Learned estimates of DFT results for known or invented materials (not calculations).

ML-DFT-r2SCAN run on DyMg3Sc6Cd4Sn27 (P4/mmm) finished: colour CIELAB (L*) = 87
ML-DFT-r2SCAN run on NdRuB4 (Pbam) finished: colour CIELAB (L*) = 72